Calculated results with some random noise added

Crystal; System; Functional; Remark; Binding energy (positive if they attract) (S_O(0) + N_i(+1) → S_O–N_i(+1)) [eV]
monoclinic HfO2; defect pair of S at the O position and an interstitial N atom (S_O–N_i); approximate DFT-HSE06; "S_O–N_i(+1) can rearrange into a lower defect; S_O–N_i can rearrange into a lower defect; N_i can rearrange into a lower defect; a level of S_O–N_i may be missing"; 1.23